Estimated by a model fitted to DFT

{"formula": "h-BN", "case": "nearest-neighbor Mg_B–Hf_B pair", "xc": "estimated HSE06", "remark": "shallow levels aren't counted", "Ec − ε(-2/-1) [eV]": 0.43}
{"formula": "AlN", "case": "nearest-neighbor Mn_i–O_N pair", "xc": "ML-predicted HSE06", "remark": "shallow levels aren't counted", "Ec − ε(0/+1) [eV]": 1.18}
{"formula": "GaAs", "case": "nearest-neighbor V_Ga–Se_As pair", "xc": "ML-HSE06", "remark": "shallow levels aren't counted", "Ec − ε(-2/-1) [eV]": 0.9}
{"formula": "zinc-blende SiGe", "sg": "F-43m", "case": "Ag on Si's site next to B on Si's site, an ordered alloy", "xc": "ML-HSE06", "remark": "shallow levels aren't counted", "Ec − ε(-3/-2) [eV]": 0.03}
{"formula": "monoclinic HfO2", "case": "nearest-neighbor Si_Hf–Fe_Hf pair", "xc": "ML-estimated HSE06", "remark": "shallow levels aren't counted", "Ec − ε(-4/-3) [eV]": 0.23}
{"formula": "ZnO", "case": "vanadium at an interstitial site neighboring In substituting for Zn", "xc": "ML-HSE06", "remark": "shallow levels aren't counted", "Ec − ε(+1/+2) [eV]": 0.16}
{"formula": "cubic ZnS", "case": "nearest-neighbor Na_Zn–As_S pair", "xc": "estimated HSE06", "remark": "shallow levels aren't counted", "Ec − ε(0/+1) [eV]": 3.19}
{"formula": "monoclinic ZrO2", "sg": "P21/c", "case": "nearest-neighbor Mg_Zr–In_Zr pair", "xc": "surrogate HSE06", "remark": "shallow levels aren't counted", "Ec − ε(-3/-1) [eV]": 3.48}
{"formula": "Si2N2O", "sg": "Cmc21", "case": "nearest-neighbor Si_i–V_N pair", "xc": "surrogate HSE06", "remark": "shallow levels aren't counted", "Ec − ε(+1/+2) [eV]": 5.64}
{"formula": "4H-SiC", "sg": "P63mc", "case": "nearest-neighbor Ti_Si–Pd_C pair", "xc": "ML-HSE06", "remark": "shallow levels aren't counted", "Ec − ε(+1/+2) [eV]": 2.68}
{"formula": "Si", "case": "nearest-neighbor K_Si–B_Si pair", "xc": "ML-predicted HSE06", "remark": "shallow levels aren't counted", "Ec − ε(-2/-1) [eV]": 0.08}
{"formula": "cubic Sc2O3", "sg": "Ia-3", "case": "interstitial Co next to interstitial K", "xc": "ML-estimated HSE06", "remark": "shallow levels aren't counted", "Ec − ε(-2/-1) [eV]": 0.01}
{"formula": "θ-Al2O3", "sg": "C2/m", "case": "Mg on Al's site next to Se on O's site", "xc": "estimated HSE06", "remark": "shallow levels aren't counted", "Ec − ε(+2/+4) [eV]": 5.95}
{"formula": "zinc-blende GaP", "sg": "F-43m", "case": "Al on Ga's site next to Zr on Ga's site", "xc": "ML-estimated HSE06", "remark": "shallow levels aren't counted", "Ec − ε(-1/0) [eV]": 0.1}
{"formula": "HfSiO4", "sg": "I41/amd", "case": "Sn on Hf's site next to a vacancy of Si", "xc": "ML-HSE06", "remark": "shallow levels aren't counted", "Ec − ε(-6/-4) [eV]": 0.96}
{"formula": "wurtzite GaN", "sg": "P63mc", "case": "Cl on N's site next to F on N's site", "xc": "surrogate HSE06", "remark": "shallow levels aren't counted", "Ec − ε(0/+2) [eV]": 0.18}